Estimates, from a fitted model

Columns: ML-estimated formation enthalpy [eV/at.]; ML-estimated volume per atom [Å³]
Sm4Pa3VO16 -3.79 13.72
AmNi₂ intermetallic -0.34 15.49
Li₂O₇U₂ (space group P2₁/c, #14) -3.07 12.62
iron protactinium oxide FePaO₄ -2.90 12.28
Li₂H₂US₅ -1.07 20.3
ThZr₅ intermetallic -0.07 24.6
uranium nickel oxide UNiO₄ -2.61 12.05
bismuth protactinium oxide BiPaO₄ (space group Fm3̄m, #225) -2.87 13.76